Machine-learning estimates, not calculations

Fm-3m Cu(111) on I4/mmm Ca2ZnN2(001) by ML-r2SCAN+rVV10 (remark: this method failed a lab check: work of separation) => work of separation 1.18 J/m²
cubic Li2Se(110) with a hexagonal NaO(10-10) overlayer by ML-r2SCAN+rVV10 => work of separation 1.28 J/m²
Fd-3m LaNi2(111) on P63/m Ca5P3O12F(0001) by ML-r2SCAN+rVV10 (remark: this method failed a lab check: work of separation) => work of separation 0.91 J/m²
D019 Ti3Al(0001) with an α-Ti2Se(010) overlayer by ML-r2SCAN+rVV10 => work of separation 3.28 J/m²
cubic ZnS(110) with a cubic LaRh2(110) overlayer by ML-r2SCAN+rVV10 (remark: this method failed a lab check: work of separation) => work of separation 1.75 J/m²
hexagonal Nb3Se4(10-10) with a tetragonal Pt2Si(101) overlayer by ML-r2SCAN+rVV10 => work of separation 1.54 J/m²
bct In(110) with a monoclinic MoO2(010) overlayer by ML-r2SCAN+rVV10 => work of separation 0.95 J/m²
trigonal CaZn2As2(10-11) with a cubic TiRu(110) overlayer by ML-r2SCAN+rVV10 (remark: this method failed a lab check: work of separation) => work of separation 1.89 J/m²